NaNb3O6(SeO3)2 (R32), (0001) surface / ML-r2SCAN / ionization potential 6.57 eV
Ac₅GaNi₃Te₅ (I4/m, tetragonal), (001)-oriented surface / ML-r2SCAN / ionization potential 3.80 eV
Ca₄TiGe₃O₁₂ (R3̄, rhombohedral), (0001)-oriented surface / ML-r2SCAN / ionization potential 4.51 eV
Pr₂Mo₃O₁₂ (C2/c, monoclinic), (010)-oriented surface / ML-r2SCAN+rVV10 (remark: 4f levels left out) / ionization potential 7.83 eV
cubic lanthanum oxyfluoride (F4̄3m, cubic), (331)-oriented surface / ML-r2SCAN / ionization potential 5.47 eV
Cs₄Y₂Zn₂Se₈O₃ (Ibam, orthorhombic), (100)-oriented surface / ML-r2SCAN+rVV10 / ionization potential 4.10 eV
TlCoNbSe3 (P21/m), (100) surface / ML-r2SCAN / ionization potential 3.82 eV
Tl₂SrSe₂ (R3̄m, rhombohedral), (0001)-oriented surface / ML-r2SCAN+rVV10 / ionization potential 4.13 eV
Ag2CdSnS2Se2 (C2), (100) surface / ML-r2SCAN+rVV10 / ionization potential 5.45 eV
GaCl₃ (gallium trichloride) (C2/m, monoclinic), (001)-oriented surface / ML-r2SCAN / ionization potential 8.34 eV
PbZn31O16S16 (C2), (101) surface / ML-r2SCAN+rVV10 / ionization potential 5.84 eV
CaMoO4 (Pbcn), (110) surface / ML-r2SCAN / ionization potential 7.55 eV
BaFeO2 (P4/mmm), (112) surface / ML-r2SCAN / ionization potential 3.10 eV
Ba₂P₂O₇ (barium pyrophosphate) (Amm2, orthorhombic), (120)-oriented surface / ML-r2SCAN / ionization potential 5.62 eV
Tl₂Ga₂S₃ (C2/m, monoclinic), (131)-oriented surface / ML-r2SCAN+rVV10 / ionization potential 4.73 eV
Na₂₈CoTeW₇O₃₉ (P2₁/m, monoclinic), (001)-oriented surface / ML-r2SCAN / ionization potential 2.81 eV
antipovite (Cu₅P₂O₁₀), (001)-oriented surface / ML-r2SCAN+U+rVV10 / ionization potential 7.06 eV
K₃VO₄ (potassium orthovanadate) (P1̄, triclinic), (011̄)-oriented surface / ML-r2SCAN / ionization potential 4.49 eV
Gd₈Zn₂Ir₃O₂₀ (P1̄, triclinic), (012̄)-oriented surface / ML-r2SCAN / ionization potential 4.57 eV
Cd₃BeSe₄ (R3m, rhombohedral), (112̄0)-oriented surface / ML-r2SCAN / ionization potential 5.99 eV
YBO2Se (Cmc21), (010) surface / ML-r2SCAN / ionization potential 6.15 eV
ZrSnO3 (R3m), (01-12) surface / ML-r2SCAN / ionization potential 5.27 eV
AlHf3N5 (Cm), (40-1) surface / ML-r2SCAN / ionization potential 4.72 eV
Mg₂BeO₃ (Imm2, orthorhombic), (100)-oriented surface / ML-r2SCAN / ionization potential 5.59 eV
KBa₂Li₂CaAs₃ (P2₁/c, monoclinic), (101)-oriented surface / ML-r2SCAN+rVV10 / ionization potential 2.69 eV
NaF (F-43m), (111) surface / ML-r2SCAN+rVV10 / ionization potential 7.31 eV
CsLi₃Ge₄ (P4̄3m, cubic), (100)-oriented surface / ML-r2SCAN / ionization potential 2.77 eV
Li₂Tl₂PuS₄ (C2/m, monoclinic), (101)-oriented surface / ML-r2SCAN / ionization potential 4.91 eV
HoBO3 (P63/m), (10-11) surface / ML-r2SCAN (remark: 4f levels left out) / ionization potential 6.19 eV
MnZrF₆·5H₂O (C2, monoclinic), (001)-oriented surface / ML-r2SCAN+U+rVV10 / ionization potential 5.86 eV
Ca2Sb2O7 (C2/m), (001) surface / ML-r2SCAN / ionization potential 6.86 eV
Sr₂ZnSe₃ (Pnma, orthorhombic), (210)-oriented surface / ML-r2SCAN+rVV10 / ionization potential 4.80 eV